crystal & method & remark & electron injection barrier [eV] \\
\hline
half-Heusler ZrCoBi (100) covered by fcc Cu (100) & ML-r2SCAN+rVV10 with HSE06 band edges & this method failed a lab check & 0.48 \\
orthorhombic CaB$_{2}$O$_{4}$ (001) covered by cubic LiZn (111) & ML-r2SCAN+rVV10 with HSE06 band edges & this method failed a lab check & 1.88 \\
cubic LaAlO$_{3}$ (110) covered by hexagonal Cr$_{2}$AlC (0001) & ML-r2SCAN+rVV10 with HSE06 band edges & this method failed a lab check & 0.78 \\
P63/mmc Ti2AlC(0001) on I41/amd Mg2NF(001) & ML-r2SCAN+rVV10 with HSE06 band edges & this method failed a lab check & 0.87 \\
tetragonal PdSe (100) covered by cubic Ir$_{3}$Ge$_{7}$ (110) & ML-r2SCAN+rVV10 with HSE06 band edges & this method failed a lab check & 0.15 \\
rhombohedral Bi$_{2}$Te$_{2}$S (0001) covered by orthorhombic V$_{2}$C (010) & ML-r2SCAN+rVV10 with HSE06 band edges & this method failed a lab check & -0.66 \\
cubic YNiBi (110) covered by α-Al (110) & ML-r2SCAN+rVV10 with HSE06 band edges & this method failed a lab check & 0.13 \\
monoclinic BaBiO$_{3}$ (10$\bar{1}$) covered by tetragonal TiAl (110) & ML-r2SCAN+rVV10 with HSE06 band edges & this method failed a lab check & -0.39 \\